For comparison, Ca7Br2F12 (P-6) has an ML-estimated index n of 1.53.